Q: What does ML-r2SCAN give for Ag4AsP3H8Se16 (P1) (at 300 K)?
A: The isotopically pure lattice thermal conductivity is 0.36 W/(m K).

Task: estimate the ML-r2SCAN result for Ce2O2S (P-3m1).
Answer: mean lattice thermal conductivity with one isotope of each element at 300 K by the Boltzmann equation in r2SCAN 9.6 W/(m K)

Q: What does ML-r2SCAN+rVV10 give for CsHgAuSe2 (cesium mercury gold selenide) (Cmme) (at 300 K)?
A: The isotopically pure lattice thermal conductivity is 0.42 W/(m K).

Task: estimate the ML-r2SCAN+rVV10 result for YSc3S6 (yttrium scandium sulfide) (P2_1/m).
Answer: mean lattice thermal conductivity with one isotope of each element at 300 K by the Boltzmann equation in r2SCAN 3.7 W/(m K)

Task: estimate the ML-r2SCAN+rVV10 result for Gd3Zn3HgSb3Se13 (R-3m) (at 300 K).
Answer: isotopically pure lattice thermal conductivity 0.99 W/(m K)

Q: What does ML-r2SCAN+rVV10 give for BaHgGeSe4 (Ama2) (at 300 K)?
A: The isotopically pure lattice thermal conductivity is 0.71 W/(m K).

Q: What does ML-r2SCAN give for SrGa2As2 (strontium gallium arsenide) (P2_1/c)?
A: The mean lattice thermal conductivity with one isotope of each element at 300 K by the Boltzmann equation in r2SCAN is 2.80 W/(m K).

Task: estimate the ML-r2SCAN result for ScW2O7F (P2/c) (at 300 K).
Answer: isotopically pure lattice thermal conductivity 5.4 W/(m K)

Q: What does ML-r2SCAN give for Tb3AlS6 (Cmc21)?
A: The mean lattice thermal conductivity with one isotope of each element at 300 K by the Boltzmann equation in r2SCAN is 3.5 W/(m K).

Q: What does ML-r2SCAN give for CsSmS2 (cesium samarium sulfide) (R3m)?
A: The mean lattice thermal conductivity with one isotope of each element at 300 K by the Boltzmann equation in r2SCAN is 3.12 W/(m K).

Task: estimate the ML-r2SCAN result for Ca2BiSi3O9 (P-1).
Answer: mean lattice thermal conductivity with one isotope of each element at 300 K by the Boltzmann equation in r2SCAN 1.99 W/(m K)

Task: estimate the ML-r2SCAN result for NiGe2O6 (P42/mnm) (temperature: 300).
Answer: mean lattice thermal conductivity with one isotope of each element at 300 K by the Boltzmann equation in r2SCAN 37 W/(m K)